# Neural-network predictions for materials that may not exist (not calculations)

- In₇Te₁₀(101̄4) surface (R32, #155): ML-r2SCAN+rVV10 ionization potential 5.33 eV
- Na₂SrZnAs₂(102) surface (Pmc2₁, #26): ML-r²SCAN ionization potential 2.87 eV
- Tl₂BAlTe₄(110) surface (I4̄2m, #121): ML-r²SCAN ionization potential 4.52 eV
- Mg2Cd2TeSe3 (Cm), (001) surface: ML-r2SCAN+rVV10 ionization potential 5.92 eV
- FrRbPa₂Te₆(331) surface (Fm3̄m, #225): ML-r2SCAN+rVV10 ionization potential 4.52 eV
- Na₂HgGeS₄(001) surface (I4̄2m, #121): ML-r²SCAN ionization potential 4.71 eV
- Li₂PtTeO₆(110) surface (P2/c, #13): ML-r²SCAN ionization potential 6.36 eV
- BaY2Ge4O12 (P4/nbm), (110) surface: ML-r²SCAN ionization potential 5.73 eV
- AlBO3 (R-3c), (10-14) surface: ML-GGA-PBEsol ionization potential 7.55 eV
- Al₄CdGe₂As₄S₅(001) surface (P4/nmm, #129): ML-r²SCAN ionization potential 5.18 eV
- BiGa₂O₄(100) surface (P4/nnc, #126): ML-r2SCAN+rVV10 ionization potential 6.09 eV
- Ag₂GaAlTe₄(102) surface (I4̄2m, #121): ML-r2SCAN+rVV10 ionization potential 5.35 eV